ML-r2SCAN+U predicts that Zn3Fe2Ta4O16 (P1) has an electron effective mass m* of 17 m₀.

ML-r2SCAN+rVV10 gives monoclinic Fr8Na3AgAs4Br24 (P2) an electron effective mass m* of 0.8 m₀.

ML-r2SCAN gives hexagonal Ba5(O2)(SO4)3 (P6_3/m) an electron effective mass m* of 0.6 m₀.

ML-r2SCAN gives orthorhombic PtSeS (Pmn2_1) an electron effective mass m* of 0.5 m₀.

ML-r2SCAN+U+rVV10 predicts that Co4(C2O4)(PO4)2·2H2O (P21/c) has an electron effective mass m* of 22 m₀.

ML-r2SCAN gives BaIn2F8 (C2/m) an electron effective mass m* of 0.5 m₀.

ML-r2SCAN+U gives rhombohedral TlK2UBr6 (R3) an electron effective mass m* of 3 m₀.

ML-r2SCAN+rVV10 predicts that triclinic N16H14PdO7 (P-1) has an electron effective mass m* of 15 m₀.

ML-r2SCAN predicts that monoclinic Na2Ga2SeAs2 (C2/m) has an electron effective mass m* of 0.21 m₀.

ML-r2SCAN predicts that EuI3O9 (P21/c) has an electron effective mass m* of 30 m₀.

ML-r2SCAN+rVV10 predicts that triclinic C12H26Cl4N2O2Pt (P-1) has an electron effective mass m* of 6 m₀.

ML-r2SCAN gives Rb2LiCoO3 (C2) an electron effective mass m* of 25 m₀.

ML-r2SCAN+rVV10 predicts that monoclinic N6O2Br4 (P2_1/c) has an electron effective mass m* of 5 m₀.

ML-r2SCAN+U predicts that Ca3Al2O6 (P21) has an electron effective mass m* of 0.5 m₀.

ML-r2SCAN predicts that rhombohedral FrTeF6 (R-3m) has an electron effective mass m* of 3 m₀.

ML-r2SCAN+U gives triclinic Na2MnSi4O10 (P-1) an electron effective mass m* of 0.5 m₀.